The (010) surface of Sr6InSn6Bi4BAs2 (P21/c) (from the bulk band edges) was studied in ML-HSE, where its VBM depth below vacuum equals 3.78 eV.